Task: estimate the ML-r²SCAN with HSE06 band edges result for ScGa2 on CdS(0001) (remark: this method failed a lab check).
Answer: n-type SBH -0.36 eV

Task: estimate the ML-r²SCAN with HSE06 band edges result for an Au2Bi contact to Si(100), with segregated Y (remark: this method failed a lab check).
Answer: n-type SBH 0.42 eV

Q: What does ML-r²SCAN with HSE06 band edges give for a Ni4B3 contact to ZnO(10-10) (remark: this method failed a lab check)?
A: The n-type SBH is -0.08 eV.

Q: What does ML-r²SCAN with HSE06 band edges give for a TiNi2Ga contact to ZnS(110) (remark: this method failed a lab check)?
A: The n-type SBH is 1.25 eV.

Q: What does ML-r²SCAN with HSE06 band edges give for a ScPd contact to β-Ga2O3(100) (remark: this method failed a lab check)?
A: The n-type SBH is 0.05 eV.

Task: estimate the ML-r²SCAN with HSE06 band edges result for a V5Si3 contact to AlSb(110) (remark: this method failed a lab check).
Answer: n-type SBH 0.82 eV

Q: What does ML-r²SCAN with HSE06 band edges give for a RhGe contact to AlN(0001) (remark: this method failed a lab check)?
A: The n-type SBH is 2.58 eV.

Q: What does ML-r²SCAN with HSE06 band edges give for MgIr2 on InAlAs2(001) (remark: this method failed a lab check)?
A: The n-type SBH is 0.47 eV.

Q: What does ML-r²SCAN with HSE06 band edges give for a LaCu2 contact to AlGaN2(0001) (remark: this method failed a lab check)?
A: The n-type SBH is 1.07 eV.

Q: What does ML-r²SCAN with HSE06 band edges give for a Ti3Ga contact to ZnO(0001) (remark: this method failed a lab check)?
A: The n-type SBH is -0.52 eV.

Task: estimate the ML-r²SCAN with HSE06 band edges result for a ZrIr3 contact to β-Ga2O3(001) (remark: this method failed a lab check).
Answer: n-type SBH 0.26 eV

Q: What does ML-r²SCAN with HSE06 band edges give for a C49-TiSi2 contact to AlN(10-10) (remark: this method failed a lab check)?
A: The n-type SBH is 2.31 eV.

Q: What does ML-r²SCAN with HSE06 band edges give for a TaNi3 contact to BAs(001) (remark: this method failed a lab check)?
A: The n-type SBH is 1.38 eV.

Q: What does ML-r²SCAN with HSE06 band edges give for TiPt3 on H-terminated diamond(001) (remark: this method failed a lab check)?
A: The n-type SBH is 4.90 eV.

Q: What does ML-r²SCAN with HSE06 band edges give for NbN on Si(111), with segregated Ge (remark: this method failed a lab check)?
A: The n-type SBH is 0.51 eV.

Q: What does ML-r²SCAN with HSE06 band edges give for TiC on AlGaAs2(001) (remark: this method failed a lab check)?
A: The n-type SBH is 0.66 eV.